Estimated by a model fitted to DFT

When one F atom in an interstitial position next to the V_As defect in zinc-blende AlAs [F-43m] is calculated with ML-estimated HSE06 (remark: shallow levels aren't counted), the thermodynamic 0/-1 level above the valence band is 1.82 eV.